Learned estimates of DFT results for materials that may not exist (not calculations):

tetragonal TbMgAl in I4mm, tetragonal | ML-r2SCAN | plasma frequency: 3.60 eV
yttrium scandium nitride (Y5ScN6) in #12, samarium dopant on a scandium site, at the defect's most favorable μ limit | ML-r²SCAN with HSE06 band edges (remark: further charges may be stable) | formation energy with Fermi level in mid gap: 0.05 eV